Estimates, from a fitted model

For each compound: ML-estimated bandgap [eV]; ML-estimated polycrystalline bulk modulus [gigapascals]; ML-estimated formation enthalpy per atom [eV atom⁻¹]; ML-estimated Debye temperature [kelvins]
In2Hg3As4S16 2.26 23.8 -0.25 190
Ca3P3N7 4.46 129 -1.18 650
Cd0.47Zn0.53Se 2.11 58 -0.78 220
Cs2Ga6Sn3Te14 1.11 19.1 -0.52 160
La5Cu3.798N2.532S7O4 1.44 87 -1.84 310
CsSn0.9Ge0.1Br3 1.81 17.2 -1.35 140
RbV2InBHO9 (P-1) 2.93 48.5 -2.26 370
Ti0.5Sn1.5CuS4 0.71 56 -0.69 270
Li5Yb6InSe13 1.60 52 -1.71 220
Zn2BaMoO6 3.16 87 -2.25 360
Ba2HgS4.5Te0.5 (Pnma) 2.20 36.3 -1.32 190
RbCu2Nb3O10 2.24 99 -2.33 390
Sr3Tb2Cl2O5 (I4/mmm) 5.07 78 -3.40 340
Sn3AsS4Cl 1.68 26.4 -0.54 210
La4S3Br6 4.03 39.9 -2.43 200
PClO 4.92 9.6 -1.25 200
Li0.9Na0.1H 5.53 28.7 -0.41 810
K2CdCl4 5.09 18.8 -1.91 200
Cr2NiPb6Br4O8 2.04 42.7 -1.42 190
Zn0.1666Hg0.0034ZrSe2 0.89 57 -1.47 230
HCl0.6Br0.4 6.91 6.6 -0.51 150
Sr0.7Eu0.3CuGeNiSe4 1.36 47.8 -0.81 230
EuHo2Ag2Te2Se3 1.18 49.7 -1.44 180
Pb4S6H2O21 5.08 41.5 -1.47 270